Calculated results with some random noise added

formula, symmetry, system, theory, remark, result
A-type La₂O₃, -, N–Y defect pair (N_O–Y_La), approximate HSE, -, pairing energy for neutral pair from neutral constituents (energy cost of separating the pair) -0.32 eV
rutile TiO₂, -, vacancy–H defect pair (V_O–Hᵢ), approximate HSE, sensitive to the host's soft mode; the atom fills the vacancy, pairing energy for neutral pair from neutral constituents (energy cost of separating the pair) 0.54 eV
monoclinic HfO2, P21/c, Nb on Hf's site next to Sr on Hf's site, approximate HSE, -, pairing energy for Nb_Hf⁰ + Sr_Hf²⁻ ⇌ (Nb_Hf-Sr_Hf)²⁻ (energy cost of separating the pair) 0.06 eV
Si2N2O, Cmc21, Al on Si's site next to N on O's site, approximate HSE, -, pairing energy for Al_Si⁻ + N_O⁰ ⇌ (Al_Si-N_O)⁻ (energy cost of separating the pair) -0.06 eV